Surrogate-model predictions

According to surrogate HSE06, the C-N pair (C_As–N_As) in zinc-blende AlAs has a pair binding energy (positive = bound) for (C_As-N_As)⁻ from C_As⁻ + N_As⁰ of -0.18 eV.

At the ML-HSE06 level, the Ag-vacancy pair (Ag_C–v_Si) in 3C-SiC (remark: shallow levels aren't counted) shows a (2+/+) double donor level above the valence band of 0.03 eV.

At the ML-HSE06 level, the Be-Y pair (Be_La–Y_La) in hexagonal La₂O₃ in P-3m1, #164 shows a pair binding energy (positive = bound) for (Be_La-Y_La)⁻ from Be_La⁻ + Y_La⁰ of 0.16 eV.

At the ML-r2SCAN level, Sᵢ migration in zinc-blende ZnSe (net charge 0) shows a migration barrier of 0.63 eV.

At the ML-predicted HSE06 level, the Ge-Sn pair (Ge_Ga–Sn_Ga) in zinc-blende GaAs in F-43m, #216 shows a pair binding energy (positive = bound) for neutral pair from neutral constituents of -0.28 eV.

At the ML-HSE06 level, the Ge-Re pair (Ge_Si–Re_Si) in Si-I shows a pair binding energy (positive = bound) for (Ge_Si-Re_Si)²⁺ from Ge_Si⁰ + Re_Si²⁺ of 0.07 eV.

According to ML-predicted HSE06, Li on Ga's site next to Sb on Ga's site in wurtzite GaN in P63mc has a pair binding energy (positive = bound) for EF at the CBM of 1.91 eV.

According to ML-HSE06, the H-K pair (Hᵢ–Kᵢ) in alpha-quartz SiO₂ in P3₂21, #154 has a pair binding energy (positive = bound) for EF at midgap of -0.63 eV.

At the estimated HSE06 level, Luᵢ migration in bixbyite Y₂O₃ (triply positive) shows a migration barrier of 1.92 eV.

According to estimated HSE06, the As-H pair (As_O–Hᵢ) in ordered Hf₀.₅Zr₀.₅O₂ in Pc, #7 (an ordered alloy) has a pair binding energy (positive = bound) for (As_O-Hᵢ)²⁻ from As_O⁻ + Hᵢ⁻ of 0.35 eV.

At the ML-predicted r2SCAN level, Niᵢ migration in anatase TiO₂ (singly positive) shows a migration barrier of 0.59 eV.

At the ML-estimated HSE06 level, the La-K pair (La_Hf–Kᵢ) in HfO₂ in Pca2₁, #29 (remark: shallow levels aren't counted) shows a (2+/+) double donor level above the valence band of 0.48 eV.

At the ML-HSE06 level, the Cl-Nb pair (Cl_O–Nb_Zr) in baddeleyite (ZrO₂) shows a pair binding energy (positive = bound) for (Cl_O-Nb_Zr)²⁻ from Cl_O⁻ + Nb_Zr⁻ of 0.53 eV.

At the ML-r2SCAN level, Inᵢ migration in rutile GeO₂ (triply positive) shows a migration barrier of 0.56 eV.

According to surrogate r2SCAN, F migration by the interstitial mechanism in WSe2 in P63/mmc (bulk 2H, charge +1) has a migration barrier of 1.37 eV.

At the ML-HSE06 level, the Y-F pair (Y_W–Fᵢ) in 2H-WS₂ in P6₃/mmc, #194 shows a pair binding energy (positive = bound) for neutral pair from neutral constituents of 0.73 eV.